Estimated by a model fitted to DFT

Compound  Symmetry  Case  Theory  Remark  Result
ZnTe  F-43m  Cd on the Zn site next to interstitial Cr  estimated HSE06  shallow levels aren't counted  thermodynamic charge transition level (+1/0) from the valence band 0.94 eV
hafnon, HfSiO4  -  complex of P occupying one Si site and Ga at a site normally held by Si at nearest-neighbour separation  estimated HSE06  shallow levels aren't counted  transition level above valence band (0/-2) 5.95 eV
rhombohedral LaAlO3  -  B on La's site next to Re on La's site  estimated HSE06  shallow levels aren't counted  transition level above valence band (-2/-3) 4.74 eV
wurtzite AlN  -  extra C atom between lattice sites next to In at a site normally held by Al  ML-estimated HSE06  shallow levels aren't counted  E(+2/+1) − E_VBM 1.7 eV
zinc-blende BAs  -  complex of substitutional iodine on the arsenic sublattice and a V_B vacancy  ML-estimated HSE06  shallow levels aren't counted  +1/0 thermodynamic level (from VBM) 0.37 eV
Si2N2O  Cmc21  Ta at a site normally held by Si with an interstitial Cu atom as its nearest neighbour  ML-predicted HSE06  shallow levels aren't counted  (-1/-2) level measured from the valence band maximum 5.71 eV
diamond cubic Si  Fd-3m  Ag_Si substitution paired with C replacing a Si atom  estimated HSE06  shallow levels aren't counted  transition level above valence band (0/-1) 0.65 eV
wurtzite BeO  -  La on Be's site next to Si on O's site  ML-estimated HSE06  shallow levels aren't counted  E(+7/+5) − E_VBM 0.71 eV